These calculated values have been blurred a little, so none is exact

[approximate HSE06] monoclinic HfO2, complex of nitrogen substituting for oxygen and yttrium substituting for hafnium (NO–YHf): binding energy (positive if they attract) (between neutral defects) = 1.37 eV
[approximate HSE06] GaN, complex of indium substituting for gallium and a gallium interstitial (In_Ga–Ga_i): binding energy (positive if they attract) (In_Ga(0) + Ga_i(+3) → In_Ga–Ga_i(+3)) = 0.6 eV
[approximate HSE06] 4H-SiC, complex of chlorine substituting for carbon and phosphorus substituting for silicon (ClC–PSi) (remark: Cl_C–P_Si(+4) may not be converged): binding energy (positive if they attract) (Cl_C(+3) + P_Si(+1) → Cl_C–P_Si(+4)) = -1.87 eV
[approximate HSE06] diamond cubic Si in Fd-3m, B on Si's site next to C on Si's site: binding energy (positive if they attract) (Fermi level at the conduction band's bottom) = -0.7 eV